{"compound": "Si(110)–PdGa interface, with interfacial Mg", "method": "ML-r2SCAN with HSE06 band edges", "remark": "this method failed a lab check", "Schottky barrier height for electrons [eV]": 0.6}
{"compound": "a-Si–Al–Ti–Sc–O (18.6 at.% Si, 8.8 at.% Al, 6 at.% Ti, 1.8 at.% Sc and 64.9 at.% O)", "method": "ML-r2SCAN", "remark": "a learned potential made the glass", "estimated bandgap with tail states [eV]": 3.2}
{"compound": "triclinic AlPdTe", "space_group": "P-1, #2", "method": "ML-r2SCAN, quasi-harmonic to first order", "αV/3 at room temperature (r2SCAN) [10⁻⁶/K]": 11}
{"compound": "KTa0.25Sb0.75O3/La0.5Bi0.5Al0.25Lu0.75O3 on AgTaO3(001)", "method": "an ML model of a dielectric-dependent hybrid+SOC", "remark": "this method failed a lab check", "conduction-band edge of La0.5Bi0.5Al0.25Lu0.75O3 above that of KTa0.25Sb0.75O3 [eV]": 2.4}
{"compound": "cubic Co2Zr", "space_group": "Fd-3m, #227", "system": "(111) surface plane", "method": "ML-r2SCAN", "γ_surf [J/m2]": 2.4}
{"compound": "Ge", "space_group": "Fd-3m", "system": "Sb on Ge's site", "method": "ML-r2SCAN", "remark": "further charges may be stable", "(0/1-) thermodynamic transition level above the valence band edge [eV]": 1.0}
{"compound": "Fd-3m LaPt2(110) on F-43m GaN(110)", "method": "ML-r2SCAN+rVV10 with HSE06 band edges", "remark": "this method failed a lab check", "Schottky barrier height for electrons [eV]": 1.0}
{"compound": "monoclinic In2AlPSe3", "space_group": "Cm, #8", "system": "(10-1) surface plane", "method": "ML-r2SCAN+rVV10", "γ_surf [J/m2]": 0.6}